Approximate values: calculated results with some random noise added.

If approximate PBE0 is used for the Sc-vacancy pair (Sc_{Al}–V_{Al}) in aluminum nitride (AlN) (remark: Sc_Al–v_Al can rearrange into a lower defect), the resulting transition level above valence band (-1/-2) is 3.3 eV.
The transition level above valence band (0/-1) for La on Zr's site in ZrSiO4 (I41/amd), according to approximate HSE06, is about 1.09 eV.
The predicted transition level above valence band (+1/0) for the B-O pair (B_{N}–O_{N}) in h-BN (P6₃/mmc), using approximate PBE0, is 2.59 eV.
When W at the Hf position in hafnium zirconium oxide (HfZrO₄) (Pc, ordered alloy phase) is treated with approximate PBE0, the transition level above valence band (+1/0) is about 3.72 eV.
If approximate PBE0 is used for N at the O position in rhombohedral perovskite LaAlO₃, the resulting transition level above valence band (0/-1) is 1.87 eV.
